Estimated by a model fitted to DFT

One Li atom in place of a host Zr atom in the first coordination shell of Na occupying one Si site in zircon, ZrSiO4 was studied in ML-estimated HSE06, where its pair binding energy at total charge 0 equals 2.68 eV.

The Mn interstitial and Al on the Sn sublattice side by side in rutile SnO2 was studied in ML-estimated HSE06, where its binding energy evaluated at mid-gap equals 1.99 eV.

F on C's site next to vanadium (V, which isn't a vacancy) on C's site in 4H-SiC (P63mc) was studied in ML-predicted HSE06, where its binding energy (positive if they attract) (F_C(+1) + vanadium_C(+1) → F_C–vanadium_C(+2)) equals 0.93 eV.

Within estimated HSE06, the Cu_i defect directly beside the Sb-on-Si substitution in Si-I is found to have a binding energy of the +1 complex of 0 eV.

A complex of Sn substituting for Si and a vacancy on the N site in beta-Si3N4 was studied in ML-estimated HSE06, where its binding energy (positive if they attract) (between neutral defects) equals 1.97 eV.

K at a site normally held by Si in the first coordination shell of a single P atom replacing Si in low quartz (SiO2) was studied in ML-HSE06, where its binding energy (positive if they attract) (K_Si(-3) + P_Si(+1) → K_Si–P_Si(-2)) equals 3.22 eV.

A Sn_Al substitution beside a Be_Al substitution in wurtzite AlN (P63mc) was studied in estimated HSE06, where its binding energy associated with Be_Al(0) + Sn_Al(+1) → Be_Al–Sn_Al(+1) equals 0.14 eV.

A nearest-neighbor pair of a Mn interstitial and La substituting for Hf in monoclinic HfO2 was studied in surrogate HSE06, where its energy gain upon La_Hf(-1) + Mn_i(+4) → La_Hf–Mn_i(+3) equals 1.24 eV.

O on As's site next to Ta on B's site in cubic BAs (F-43m) was studied in ML-HSE06, where its binding energy for all-neutral constituents equals 2.13 eV.

The C_Ge-Be_i complex in germanium was studied in ML-estimated HSE06, where its binding energy with the Fermi level at the conduction band's bottom equals 0.95 eV.

Within surrogate HSE06, Si on Hf's site next to Zn on Hf's site in hafnon (HfSiO4) is found to have a defect-pair binding energy for Si_Hf(0) + Zn_Hf(-1) → Si_Hf–Zn_Hf(-1) of 0.66 eV.

A nearest-neighbor pair of a Zr_Al substitution and a Be_Al substitution in θ-Al2O3 (C2/m) was studied in ML-predicted HSE06, where its binding energy (positive if they attract) (Be_Al(-1) + Zr_Al(+1) → Be_Al–Zr_Al(0)) equals 0.75 eV.